Surrogate-model predictions for possibly hypothetical materials (not simulated directly):

(010) orthorhombic Ag2CdSiSe4 surface [Pmn21, #31]; ML-r2SCAN; ionization potential: 5.41 eV